Values estimated by a neural network (not first-principles results)

We ran ML-r2SCAN + SOC on Ca35Mg5S16N16 [C2221] and found that its valence spin splitting coefficient α is 0.0000 eV Å.

When Na3YBi2Te6 [C2/m] is calculated with ML-r2SCAN + SOC, the valence spin splitting coefficient α is 0.0000 eV Å.

When C11H6ClO3P [P-1] is calculated with ML-r2SCAN + SOC, the valence spin splitting coefficient α is 0.0000 eV Å.

When CsKSeO4 [P21/c] is calculated with ML-r2SCAN + SOC, the valence spin splitting coefficient α is 0.0000 eV Å.